Predictions of a model fitted to DFT for materials that may not exist:

formula  space group  system  method  remark  result
Zn3Sr  Pmmn, #59  -  ML-r2SCAN  -  Drude plasma frequency 4.87 eV
Cu2Al2SeS3  C2  Se on Al's site  ML-HSE06  further charges may be stable  (0/+1) thermodynamic transition level above the valence band edge 0.54 eV
Pd5Ge6  P-3m1  -  ML-r2SCAN, quasi-harmonic to first order  -  mean linear thermal expansion coefficient at 300 K from r2SCAN 14.3 ppm/°C
amorphous Al49Ti43Ge8 oxide  -  -  ML-r2SCAN with HSE06's shift  a learned potential made the glass; this method failed a lab check  predicted optical band gap (Tauc) 4.25 eV
AgCd2InS4  I-42m, #121  Ag-on-Cd antisite defect, Δμ at the growth limit of lowest defect ΔHf  ML-r2SCAN+rVV10 with HSE06 band edges  further charges may be stable  formation energy with the Fermi level at midgap 0.51 eV
ZrSn on amorphous HfO2  -  -  ML-r2SCAN  a learned potential made the glass; this method failed a lab check  effective gate work function φm,eff 3.65 eV
CdS0.375Se0.5625Te0.0625–InAs heterointerface on a (001) GaSb substrate  -  -  ML-HSE06+SOC  this method failed a lab check  band offset VBM(CdS0.375Se0.5625Te0.0625) − VBM(InAs) -0.77 eV
Bi12H19Cl3Hf2O  P1, #1  -  ML-HSE06  -  predicted band gap 0.29 eV
Pt2PdGe  Amm2  -  ML-r2SCAN  -  Drude plasma frequency 3.47 eV
HfGeO4(001)/RuAl(110) interface  -  -  ML-r2SCAN+rVV10 with HSE06 band edges  -  ΦBn 2.03 eV
non-crystalline Ge-Ga-O (cation ratio Ge:Ga = 92:8)  -  -  ML-r2SCAN+rVV10  a learned potential made the glass  volumetric mass density 3.65 g/cc
ScSeF  P3m1, #156  -  ML-r2SCAN+rVV10  without LO-TO splitting  highest optical phonon frequency at Γ 399 1/cm